Estimated by a model fitted to DFT

estimated HSE06 run on 4H-SiC in P63mc, one Pd atom in place of a host Si atom directly beside a single H interstitial finished: binding energy (positive if they attract) (between neutral defects) = 2.86 eV
ML-predicted HSE06 run on monoclinic HfO2, 1NN complex of the Ca-on-Hf substitution with an extra Be atom between lattice sites finished: binding energy of the neutral pair = 7.71 eV
surrogate HSE06 run on CuAu-I ordered InGaAs2 in P-4m2, N_As substitution beside hafnium in place of one indium atom, an ordered alloy finished: binding energy with pair and constituents neutral = 0.04 eV
ML-estimated HSE06 run on alpha-Al2O3, N atom occupying an O site next to a Ni interstitial finished: binding energy (attraction positive) for N_O(+1) + Ni_i(+2) → N_O–Ni_i(+3) = 0.46 eV
ML-estimated HSE06 run on β-Si3N4, Al_Si-Be_Si complex finished: binding energy of the neutral pair = 0.6 eV
estimated HSE06 run on InGaZnO4 in P2/m, nearest-neighbor pair of Hf on the Ga site and Br at an O site, an ordered alloy finished: binding energy (positive if they attract) (Fermi level at mid-gap) = -0.41 eV
ML-estimated HSE06 run on bixbyite In2O3, Y_In substitutional defect directly beside a vacant O site finished: complex binding energy for total charge +2 = -0.14 eV
surrogate HSE06 run on zinc-blende BAs, Ni occupying one B site and a single Co interstitial on neighbouring sites finished: reaction energy gain for Ni_B(0) + Co_i(+1) → Ni_B–Co_i(+1) = 0.4 eV
ML-predicted HSE06 run on HfZrO4 in Pc, Sc occupying one Zr site next to one Ge atom in place of a host Zr atom, an ordered alloy finished: equilibrium binding energy at the host's own trapped hole's level = 0.12 eV
surrogate HSE06 run on alpha-quartz SiO2 in P3221, F on O's site next to Re on Si's site finished: stabilization energy of the pair in F_O(-1) + Re_Si(-1) → F_O–Re_Si(-2) = 0.66 eV
ML-HSE06 run on β-Ga2O3, Ga_i defect paired with an extra Ga atom between lattice sites at nearest-neighbour distance finished: binding energy for E_F pinned at mid-gap = -2.08 eV
ML-HSE06 run on diamond cubic Si in Fd-3m, interstitial Mn beside an extra, interstitial Li atom finished: binding energy (attraction positive) for Li_i(+1) + Mn_i(0) → Li_i–Mn_i(+1) = 0.3 eV